To the reader: each result here is what a machine-learned model estimates the named functional would give, not a calculation or measurement. Some random noise has been added.

Note that the surrogate r2SCAN interfacial segregation energy for Al at a site normally held by Si located at the Si(001)/NiSb boundary (remark: an idealized interface) is -1.1 eV.
Entry for interstitial Au at the interface of V on Ge(001) (remark: an idealized interface): surrogate r2SCAN segregation energy (negative when the best interface site is more stable than a site inside the semiconductor) = -2.76 eV.
In surrogate r2SCAN, the segregation energy (dopant energy at the best interface site minus that inside the semiconductor) associated with an extra Co atom between lattice sites at the TaGe2/Si(001) interface (remark: an idealized interface) is -2.29 eV.
For the amorphous HfSiO4/Si(001) interface with a single Pt interstitial (remark: an idealized interface; a learned potential made the glass), surrogate r2SCAN gives the segregation energy (best interface site versus semiconductor bulk, negative values favour pile-up) as -0.1 eV.
With exchange and correlation described by surrogate r2SCAN, the segregation energy (best interface site versus semiconductor bulk, negative values favour pile-up) for the TaSn2/Si(001) heterointerface hosting one Sb atom in place of a host Si atom (remark: an idealized interface) is about -1.4 eV.
Next is interstitial Fe in the interfacial region of CuGa2 (relaxed from COD 1524302)/Si(111) (remark: an idealized interface), where surrogate r2SCAN puts the minimum segregation energy (interface minus semiconductor interior, at the most favourable site) at -1.0 eV.
Here the segregation energy (dopant energy at the best interface site minus that inside the semiconductor) for Ru at an interstitial site at the buried interface of TiSe-covered Si(001) (remark: an idealized interface) is given by surrogate r2SCAN as -1.69 eV.
Within surrogate r2SCAN, the segregation energy per atom (most stable interface position minus a position inside the semiconductor) for a single Zn interstitial at the Si(110) face beneath a layer of V3Pd (remark: an idealized interface) comes to about -2.00 eV.
What does surrogate r2SCAN give for the dopant segregation energy of interstitial B at the plane of contact between VCoSi and SiGe(110) (remark: an idealized interface)? -3.9 eV.
In the surrogate r2SCAN description of the Zn-on-Si substitution at the plane of contact between In and SiGe(001) (remark: an idealized interface), the dopant segregation energy (best interface site relative to the semiconductor interior, negative if the interface is preferred) is -0.1 eV.
System: Ni2Si on SiGe(001) with one Zn atom in place of a host Si atom at the interface (remark: an idealized interface); functional: surrogate r2SCAN; dopant segregation energy (best interface site relative to the semiconductor interior, negative if the interface is preferred): -0.80 eV.
For a single Zn atom replacing Si at the interface between YIn3 (relaxed from COD 1539399) and Si(001) (remark: an idealized interface), the interface segregation energy (lowest-energy interface site minus semiconductor bulk site) expected from surrogate r2SCAN is -2.01 eV.
Question: For an interstitial Pd atom at the Ge(001) face beneath a layer of V3Ir (remark: an idealized interface), what is the interface segregation energy (referenced to the dopant inside the semiconductor, negative if the best interface site attracts it) in surrogate r2SCAN? Answer: -2.07 eV.
For a single Mn interstitial at an interface site in the IrSn (relaxed from COD 1522618)/Ge(001) stack (remark: an idealized interface), the interface segregation energy (lowest-energy interface site minus semiconductor bulk site) expected from surrogate r2SCAN is -2.5 eV.
Q: What is the surrogate r2SCAN segregation energy (final minus initial energy as the dopant leaves the semiconductor interior for the best interface site) for an interstitial Pt atom at the interface between Hf2Cu and Ge(001) (remark: an idealized interface)? A: -1.5 eV.
The surrogate r2SCAN value of the minimum segregation energy (interface minus semiconductor interior, at the most favourable site) for a single Se atom replacing Si at the interface between Mo and SiGe(110) (remark: an idealized interface) is -2.6 eV.
The surrogate r2SCAN number for the bulk-to-interface transfer energy (dopant energy at the best interface site minus that in the semiconductor) of substitutional N on the Si site at the buried interface of amorphous Sc0.8Y0.2O1.5-covered Si(001) (remark: an idealized interface; a learned potential made the glass) is -1.1 eV.
The interfacial segregation energy that surrogate r2SCAN assigns to the RhIn/Si(001) heterointerface hosting Li at an interstitial site (remark: an idealized interface) is -1.4 eV.
